Values estimated by a neural network (not first-principles results)

Within an ML model of the study of a defect (r²SCAN+rVV10, against HSE06's band edges, with one trapped carrier's self-interaction removed), V on Mg's site in Mg6PtHf5I36 (P321) (remark: further charges may be stable) is found to have a defect formation energy E_f (EF at midgap, most favorable chemical potentials) of 0.50 eV.